formula & functional & remark & low-frequency dielectric constant \\
\hline
amorphous Al47P23Mg20Zr10 oxide & ML-r²SCAN & a learned potential made the glass & 8 \\
amorphous As22Se43Te35 & ML-r²SCAN & a learned potential made the glass & 19 \\
glassy B$_{19.9}$Hf$_{13.7}$Si$_{7.9}$O$_{29.2}$N$_{29.2}$ & ML-r²SCAN & a learned potential made the glass & 11 \\
glassy aluminum niobium silicon oxide (Al$_{0.62}$Nb$_{0.25}$Si$_{0.13}$O$_{1.815}$) & ML-r²SCAN & a learned potential made the glass & 11 \\
glassy In-W-Zn-O (cation ratio In:W:Zn = 79:12:9) & ML-r²SCAN & a learned potential made the glass & 17 \\
amorphous Cu65Y18Ta17 oxide & ML-r²SCAN & a learned potential made the glass & 17 \\
amorphous Hf45Si38Lu17 oxide & ML-r²SCAN & a learned potential made the glass & 11 \\
amorphous Nb69Zr24Sb7 oxide & ML-r²SCAN & a learned potential made the glass & 22 \\
amorphous Bi61Co39 oxide & ML-r²SCAN & a learned potential made the glass & 22 \\
glassy Si$_{26.8}$B$_{10.4}$O$_{50.3}$N$_{12.6}$ & ML-r²SCAN & a learned potential made the glass & 4.3 \\
glassy Se-Ga-Ge (14 at.% Ga and 7 at.% Ge, balance Se) & ML-r²SCAN & a learned potential made the glass & 10 \\
amorphous La30Ti28Sc27Zr15 oxide & ML-r²SCAN & a learned potential made the glass & 24 \\